niobium oxytriiodide (space group C2) | ML-r²SCAN+rVV10 | electron effective mass 3 m_e
strontium pyrovanadate (space group P-1), at 300 K | ML-DFT-r2SCAN | isotopically pure lattice thermal conductivity 1.5 W/(m K)
amorphous Ge–Sb–Te–Se (44 at.% Ge, 13 at.% Sb, 20 at.% Te and 23 at.% Se) | ML-DFT-r2SCAN (remark: a learned potential made the glass) | static dielectric constant 28
CrIr2Ni8 (space group Amm2), (1 1 3) slab | ML-DFT-r2SCAN | surface energy 2.3 J/m2
C2Pb2Zr3 (space group P-3m1), single Zr ↔ Pb site swap, charge: 0 | ML-DFT-r2SCAN | energy to exchange two nearby atoms 4.1 eV
Co2Ge7Lu3 (space group I4/mmm), (1 0 2) slab | ML-DFT-r2SCAN | work function 4.1 eV
Fm-3m Rb2Se (111)/P6/mmm LaCu2 (0001) interface | ML-r²SCAN+rVV10 (remark: this method failed a lab check) | work of separation 0.7 J/m²
amorphous Ge15Sb10Se56Te19 | ML-DFT-r2SCAN (remark: a learned potential made the glass) | static dielectric constant 15
Al9Fe3Gd (space group C2/m), neutral V(Gd) center, Gd-rich | ML-DFT-r2SCAN | formation energy 3.4 eV
Pa-3 PtP2 (110)/F-43m GaAs (110) interface | ML-r²SCAN+rVV10 (remark: this method failed a lab check) | work of separation 1.8 J/m²
SiGe (9.375% Ge)/GeSn (12.5% Sn) heterojunction, (001) orientation, at the in-plane lattice constant of Si0.875Ge0.125 | ML-HSE06 with spin–orbit coupling (remark: this method failed a lab check) | electron barrier from the first layer into the second 0.3 eV
KTa0.5Nb0.5O3/CaTiO3 heterojunction, (001) orientation, at the in-plane lattice constant of SrSnO3 | an ML model of a dielectric-dependent hybrid with spin–orbit coupling (remark: this method failed a lab check) | hole barrier from the first layer into the second 0.0 eV